Machine-learning estimates, not calculations

estimated HSE06 run on quartz-type GeO2, 1NN complex of Zn occupying one Ge site with a vacancy left by a missing O atom (remark: shallow levels aren't counted) finished: ε(+1/0) referenced to the valence band edge = 1.55 eV
ML-predicted HSE06 run on HfZrO4 in Pc, N_O substitutional defect and the Ba-on-Zr substitution on neighbouring sites, an ordered alloy (remark: shallow levels aren't counted) finished: transition level above valence band (0/-1) = 2.21 eV
ML-predicted HSE06 run on hexagonal GaN, complex of an extra, interstitial Cu atom and a Ga interstitial (remark: shallow levels aren't counted) finished: +4/+2 level, VBM-referenced = 1.19 eV
surrogate HSE06 run on alpha-quartz SiO2, As_O-Sn_Si pair (remark: shallow levels aren't counted) finished: ε(+4/+3) above the valence band maximum = 0.56 eV
ML-estimated HSE06 run on polar orthorhombic HfO2, Cd on Hf's site next to Si on Hf's site (remark: shallow levels aren't counted) finished: location of ε(-2/-3) above the valence band edge = 5.33 eV
surrogate HSE06 run on 4H-SiC, I_C substitutional defect immediately neighbouring the N_i defect (remark: shallow levels aren't counted) finished: ε(+2/+1) above the valence band maximum = 2.27 eV
ML-estimated HSE06 run on beta-Ga2O3 in C2/m, extra, interstitial O atom beside a Zn_Ga substitution (remark: shallow levels aren't counted) finished: ε(0/-1) referenced to the valence band edge = 2.09 eV
estimated HSE06 run on theta-Al2O3, P_O-Fe_i complex (remark: shallow levels aren't counted) finished: E(+2/+1) − E_VBM = 1.95 eV
estimated HSE06 run on monoclinic ZrO2, La replacing a Zr atom paired with a Be atom at an interstitial site (remark: shallow levels aren't counted) finished: transition level for +2/+1 relative to the VBM = 0.38 eV